Approximate values: calculated results with some random noise added.

In this work, the (2+/0) level relative to the valence band maximum for the N_O-N_O associate in rutile tin(IV) oxide (#136) at the approximate r²SCAN level is about 1.0 eV.
Approximate HSE puts the (0/2-) level relative to the valence band maximum for the v_S-v_Zn associate in zinc-blende ZnS (#216) at about 2.38 eV.
The predicted (1+/0) level relative to the valence band maximum for the Ga_As-Zn_Ga associate in zinc-blende gallium monoarsenide (#216), using approximate HSE, is 0.1 eV.
The approximate HSE result for the acceptor ionization energy (0/1-) of the Be_C-O_C associate in cubic diamond (carbon) is 1.77 eV.
The (2+/1+) level relative to the valence band maximum for the P_C-S_C associate in carbon (#227), according to approximate HSE, is about 2.33 eV.
Applied to the As_Si-C_O associate in α-quartz silicon(IV) oxide (remark: As_Si–C_O(+1) can rearrange into a lower defect; As_Si–C_O can rearrange into a lower defect; the host may rearrange around As_Si–C_O(+2)), approximate r²SCAN gives the (2+/1+) level relative to the valence band maximum as 0.5 eV.
Estimated (1+/1-) level relative to the valence band maximum for the Mg_Al-v_Al associate in θ-aluminum(III) oxide (remark: the host may rearrange around Mg_Al–v_Al(+1); Mg_Al–v_Al can rearrange into a lower defect) (approximate PBE0): 1.24 eV.
In this work, the (1-/3-) level relative to the valence band maximum for the La_Hf-Sr_Hf associate in monoclinic hafnium(IV) oxide (remark: the host may rearrange around La_Hf–Sr_Hf(-1)) at the approximate HSE level is about 1.3 eV.
For reference, the approximate HSE (1+/0) level relative to the valence band maximum for the Al_Zr-Ga_Hf associate in hafnium zirconate (#7, ordered alloy phase) (remark: the host may rearrange around Al_Zr–Ga_Hf(+1); the host may rearrange around Al_Zr–Ga_Hf(0)) is about 0.51 eV.
With exchange and correlation described by approximate PBE0, the acceptor ionization energy (0/1-) for Mg on Hf's site next to Y on Hf's site in monoclinic HfO2 (P21/c) is about 1.3 eV.
Estimated acceptor ionization energy (0/1-) for the Hf_Al-H_i associate in wurtzite aluminium nitride (#186) (approximate HSE): 6.16 eV.
Within approximate r²SCAN, the (1+/0) level relative to the valence band maximum for the Al_Mg-v_O associate in rock-salt magnesium monoxide (remark: at or just beyond a band edge in HSE06) comes to about 6.3 eV.
Note that the approximate HSE (1+/0) level relative to the valence band maximum for the Al_La-Sr_La associate in hexagonal lanthanum sesquioxide (#164) (remark: the host may rearrange around Al_La–Sr_La(+1)) is about 0.43 eV.
